Surrogate-model predictions

SiC (P63mc), gold migration by the vacancy mechanism, 4H, on Si's site, paired with a vacancy of Si, charge -1 by ML-r2SCAN -> rate-limiting migration barrier 4.19 eV
CdTe, interstitial C atom in the 0 charge state, zinc-blende by estimated r2SCAN -> kinetic barrier to long-range diffusion 0.77 eV
wurtzite ZnO, Pd in interstitial configuration in charge state +3 by ML-predicted r2SCAN -> long-range migration barrier 0.99 eV